According to ML-r2SCAN+U, ScYCa₃O₆ (space group R3̄c) (remark: without LO-TO splitting) has a highest Γ-point phonon frequency of 647 1/cm.
According to ML-RPBE, a (210) slab of Co₁₀Fe₂Ga₃MnSb₉ (space group I4/m) has a DFT-RPBE adsorption energy E_ads of N of 0.26 eV.
At the ML-r2SCAN+rVV10 level, In₂O₃-ZnO-SnO₂ glass (41.8 mol% In₂O₃ and 15.6 mol% SnO₂, balance ZnO) (remark: a learned potential made the glass) shows a modulus of elasticity of 108 GPa.
According to ML-r2SCAN+U, a (201) slab of CrSrNaO₄ (space group P2₁/m) has a γ_surf of 0.46 J m⁻².
At the ML-r2SCAN+rVV10 level, Ag(111) on a Zr-terminated Zr₂SnC(0001) (211 MAX structure) substrate (remark: this method failed a lab check) shows a work of separation of 3.17 J m⁻².
At the ML-r2SCAN level, Hf₁₃Sc₉O₂₆ (space group C2/m) shows a K0 of 189 GPa.
At the ML-HSE06 on a learned potential's paths level, Ti migration by the interstitial mechanism in TiSiO4 (space group I-4m2) (charge: 4, path: the easiest) shows a migration energy barrier of 1.94 eV.
According to ML-r2SCAN, a (100) slab of CuNa₂As (space group Cmcm) (from the bulk band edges) has an ionization potential of 2.36 eV.
According to ML-RPBE, a (102) slab of PdZrAsO (space group P4/nmm) has a RPBE adsorption energy of OOH of 2.68 eV.
At the ML model of a learned potential level, S₄₁Te₃₂Sb₁₄Si₁₃ glass shows a dens. of 3.91 g/cm3.
At the ML-r2SCAN level, La4Bi3S (space group I4/mmm) shows an electron-phonon resistivity at 300 K of 38.0 uOhm cm.
At the ML-r2SCAN+rVV10 level, VTl₃Se₂S₂ (space group Fmm2) shows a hole effective mass of 0.78 m₀.
According to ML-r2SCAN+rVV10, AlY₃C (space group P6₃/mmc) has a K0 of 70 GPa.
At the ML-r2SCAN level, amorphous Ti49Sc30Si21 oxide (remark: a learned potential made the glass) shows a predicted band gap (tail states included) of 3.08 eV.
According to ML-r2SCAN+U, a (101) slab of Ga₂NaO₄ (space group P2/m) has a γ_surf of 0.66 J m⁻².
According to ML-r2SCAN, a (101) slab of ZnPd₄Ni₂ (space group P1̄) has a vacuum work function of 4.67 eV.
At the ML-r2SCAN level, a (102) slab of W₂Pt₃FeCrY₂ (space group P4̄2m) shows a vacuum work function of 3.94 eV.
At the ML-r2SCAN+rVV10 level, Ca3SbN (space group Pm-3m) (at 300 K) shows a κ_lat without phonon-isotope scattering of 7.2 W/(m K).
At the ML-r2SCAN level, Pd₃P on GaN(0001) shows an areal energy density of the interface of 1.32 J m⁻².
According to ML-r2SCAN+rVV10 with HSE06 band edges, monolayer HfSe2 on RhTe2 (remark: this method failed a lab check) has a ΦBn of 0.33 eV.
According to ML-r2SCAN+rVV10 with HSE06 band edges, Tl(0001) on a Hf-terminated SrHfO₃(010) (orthorhombic perovskite structure) substrate has a ΦBn of 2.24 eV.
According to ML-r2SCAN+rVV10, TlGdSe4 (space group Cc) has a hole effective mass of 0.68 m₀.
According to ML-r2SCAN with HSE06 band edges, Zr₂Cu on β-Ga₂O₃(100) (remark: this method failed a lab check) has a ΦBn of 0.10 eV.
According to ML-HSE06, amorphous Si67Ta33 oxide (remark: a learned potential made the glass) has a predicted band gap (tail states included) of 5.29 eV.
According to an ML model of the study of adsorption in HSE06 (starting from r2SCAN's structures), a (112̄0) slab of FeIr₂Pd₃ (space group P3̄m1) has a ΔE_H* (HSE06) of -0.77 eV.
At the ML-r2SCAN with HSE06 band edges level, LaIr₅ on CdTe(110) (remark: this method failed a lab check) shows a ΦBn of -0.10 eV.
At the ML-r2SCAN+rVV10 level, the Hf₃Te₂(001) [I4/mmm]/LiZn(100) [Fd3̄m] interface (remark: this method failed a lab check) shows a work of separation of 0.66 J m⁻².
At the ML-r2SCAN level, a (110) slab of Zr₂Lu₂O₇ (space group Fd3̄m) shows an ionization potential of 5.74 eV.
According to ML-r2SCAN+rVV10, Sr(001) on a HfN(001) (rock salt structure) substrate (remark: this method failed a lab check) has a work of separation of 1.03 J m⁻².
At the ML-r2SCAN+rVV10 with HSE06 band edges level, Tl(0001) on a LaOCl(001) (matlockite structure) substrate shows a ΦBn of 1.19 eV.
According to ML-r2SCAN with HSE06 band edges, nitrogen at the oxygen position in Zr₃Bi₄O₁₂ (space group P1) (remark: further charges may be stable) has a transition level ε(0/-) measured from the VBM of 1.11 eV.
According to ML-HSE06, a (101) slab of Ag₂Li₃NaP₂Se₈ (space group I4̄2m) (from the bulk band edges) has an ionization potential of 5.39 eV.